Output of a DFT surrogate (not calculations)

Task: estimate the ML-RPBE result for a (111)-oriented CaCo5P3 surface (space group #63).
Answer: energy of hydrogen adsorption with the revised Perdew–Burke–Ernzerhof (RPBE) functional -0.65 eV

Task: estimate the ML model of the study of adsorption in HSE06 (starting from r2SCAN's structures) result for a (10-10)-oriented Bi3Co3N3Rb2Sn surface (space group #194).
Answer: energy of adsorption of CO from the Heyd–Scuseria–Ernzerhof (HSE06) functional -1.04 eV

Task: estimate the ML-r²SCAN result for the (101) surface of Y3Al3Si (space group Imm2).
Answer: CO adsorption energy using the regularized-restored SCAN (r²SCAN) functional -1.98 eV

Q: What does ML-BEEF-vdW, on RPBE's structures give for a (021)-oriented Hf3MnN surface (space group #63)?
A: The ΔE_ads of H* (DFT, BEEF-vdW) is -1.07 eV.

Task: estimate the ML-RPBE result for a (10-10)-oriented CuZn3 surface (space group #194).
Answer: energy of oxygen adsorption with the revised Perdew–Burke–Ernzerhof (RPBE) functional 0.65 eV

Task: estimate the ML-r²SCAN result for the (100) surface of IrCuSn4 (space group I41/amd).
Answer: O adsorption energy (r2SCAN) 0.58 eV

Q: What does ML-r²SCAN give for a (0001)-oriented AuCoFe2N surface (space group #143)?
A: The F adsorption energy (r2SCAN) is -0.26 eV.

Q: What does ML-r²SCAN give for a (201)-oriented SiYZn5 surface (space group #123)?
A: The C adsorption energy (r2SCAN) is 2.89 eV.

Task: estimate the ML-RPBE result for a (11-2)-oriented As12Cd3Ge4Si2Zn3 surface (space group #9).
Answer: energy of hydrogen adsorption with the revised Perdew–Burke–Ernzerhof (RPBE) functional -0.20 eV

Q: What does ML-r²SCAN give for a (11-23)-oriented AlTe surface (space group #194)?
A: The CO adsorption energy using the regularized-restored SCAN (r²SCAN) functional is -0.50 eV.

Task: estimate the ML-RPBE result for a (20-21)-oriented BaNi6Si4 surface (space group #187).
Answer: energy of nitrogen adsorption with the revised Perdew–Burke–Ernzerhof (RPBE) functional -0.28 eV

Task: estimate the ML model of the study of adsorption in HSE06+D4 (starting from r2SCAN's structures) result for a (001)-oriented GeNbTi surface (space group #129).
Answer: ΔE_ads of O (HSE06-D4) -1.50 eV

Q: What does an ML model of the study of adsorption in HSE06 (starting from r2SCAN's structures) give for the (001) surface of Ba2Ag(AsO4)2 (space group C2/m)?
A: The ΔE_H* (HSE06) is -1.62 eV.

Task: estimate the ML model of the study of adsorption in HSE06 (starting from r2SCAN's structures) result for a (101)-oriented CuNb2O8Zr surface (space group #3).
Answer: energy of adsorption of CO from the Heyd–Scuseria–Ernzerhof (HSE06) functional -0.60 eV

Q: What does an ML model of the study of adsorption in HSE06+D4 (starting from r2SCAN's structures) give for a (10-14)-oriented N2NbSr surface (space group #166)?
A: The HSE06-D4 adsorption energy of CO is -1.18 eV.

Q: What does an ML model of the study of adsorption in HSE06+D4 (starting from r2SCAN+rVV10's structures) give for a (111)-oriented As2Be3 surface (space group #206)?
A: The ΔE_ads of S (HSE06-D4) is -0.37 eV.

Q: What does ML-RPBE give for a (100)-oriented Al64Ho surface (space group #215)?
A: The energy of hydrogen adsorption with the revised Perdew–Burke–Ernzerhof (RPBE) functional is -0.02 eV.

Q: What does ML-RPBE give for a (203)-oriented Ga4Ir15Pd14Y4 surface (space group #123)?
A: The energy of oxygen adsorption with the revised Perdew–Burke–Ernzerhof (RPBE) functional is -0.16 eV.

Q: What does ML-r²SCAN give for the (112) surface of BaPdIn2Sn (space group I4mm)?
A: The C adsorption energy (r2SCAN) is 4.02 eV.

Q: What does ML-RPBE give for the (001) surface of TmMoO4Cl (space group C2/m)?
A: The energy of oxygen adsorption with the revised Perdew–Burke–Ernzerhof (RPBE) functional is 3.29 eV.

Task: estimate the ML model of the study of adsorption in HSE06+D4 (starting from r2SCAN's structures) result for a (0001)-oriented AlAsCdS surface (space group #160).
Answer: ΔE_ads of O (HSE06-D4) 1.23 eV

Q: What does ML-RPBE give for a (001)-oriented Ca2CuGe2Pt surface (space group #66)?
A: The RPBE adsorption energy of CO is -0.88 eV.

Q: What does ML-RPBE give for a (210)-oriented MnNb6Sn surface (space group #200)?
A: The RPBE adsorption energy of CO is -2.20 eV.

Q: What does ML-RPBE give for a (10-10)-oriented Cu4SnTe4 surface (space group #186)?
A: The energy of oxygen adsorption with the revised Perdew–Burke–Ernzerhof (RPBE) functional is 1.55 eV.